compound; symmetry; system; functional; remark; result
Ba₂LaAsO₆(111); Fm-3m; -; ML-r²SCAN; -; ionization energy 2.99 eV
Hg0.375Zn0.625S0.9375Se0.0625/Al0.125Ga0.875As on In0.25Ga0.75As(110); -; -; ML-HSE06 + spin-orbit coupling; this method failed a lab check; valence band lineup (Hg₀.₃₇₅Zn₀.₆₂₅S₀.₉₃₇₅Se₀.₀₆₂₅ measured from Al₀.₁₂₅Ga₀.₈₇₅As) -0.96 eV
Li₅Mg₆Be₉Ni₂₀(211); Pm-3; -; ML-r²SCAN; -; E_vac − EF 3.86 eV
Au(111) on MgSiN2(100) (β-NaFeO2 structure); -; -; ML-r2SCAN+rVV10 with HSE06 band edges; -; n-type Schottky barrier 3.67 eV
C16H12AgClN2O4S; P-1; -; ML-r2SCAN+rVV10; -; CBM effective mass 6.0 m0
NaBi(CO₃)₂; C2/c; -; ML-r²SCAN; -; estimated band gap 4.56 eV
CaHgTi₂O₆; I-42m; -; ML-r²SCAN; -; compression modulus 175 GPa
Ba₈La₃Al₂H₂₁F₁₂; P1; -; ML-r²SCAN; -; hole eff. mass 3.4 m0
a-AlGaO₃–Si₃Ge interface; -; -; ML-r2SCAN with hybrid band edges; "a learned potential made the glass; this method failed a lab check"; conduction band lineup (AlGaO₃ measured from Si₃Ge) 0.49 eV
MgScZn₁₆Au₄; P321; -; ML-HSE06; -; estimated band gap 0.00 eV
BaCaO2; Cmcm; N on O's site; ML-r2SCAN with HSE06 band edges; further charges may be stable; ε(0/1−) − Ev 2.35 eV
amorphous Si36Fe27La24B13 oxide; -; -; ML-r2SCAN+rVV10; a learned potential made the glass; mass density 4.14 g/cc
Hf₂As₃Te; Cm; -; ML-r²SCAN; -; compression modulus 99 GPa
K₆RaO₄(10-10); P6₃mc; from the bulk band edges; ML-HSE06; -; ionization energy 2.27 eV
Y₂Mg₆Cu₅Si₃; Pmc2₁; -; ML-r²SCAN; -; compression modulus 79 GPa
BiAl2Se4; P4/nnc; Br on Se's site, in the growth that favours it most; ML-r2SCAN+rVV10 with HSE06 band edges; further charges may be stable; E_form (EF at midgap) 0.65 eV
HgGe₂F₆; R3; -; ML-r2SCAN+rVV10; without LO-TO splitting; highest Γ-point phonon frequency 566 1/cm
Na₂Sn(BO₃)₂(0001); R-3; from the bulk band edges; ML-r²SCAN; -; ionization energy 4.79 eV
silver (Ag); Fm-3m; Mg at infinite dilution; ML-r²SCAN; -; heat of solution ΔH_sol from the pure element -0.55 eV
Zn₂Co₃Si; P6₃/mmc; -; ML-r²SCAN; -; electrical resistivity at 300 K 31.4 μΩ-cm
2L-ThLaTe₆; -; -; ML-r2SCAN+rVV10; this method failed a lab check; separation work 0.364 J/m^2
Li3AuO; Pm-3m; -; ML-r2SCAN+rVV10; without LO-TO splitting; highest Γ-point phonon frequency 527 1/cm
monolayer Bi2Te3 on Bi(0001); -; -; ML-r2SCAN+rVV10; -; energy per unit area to separate the interface into unrelaxed slabs 0.34 J/m^2
KMoTe₂(001); P-1; from the bulk band edges; ML-r²SCAN; -; ionization energy 1.78 eV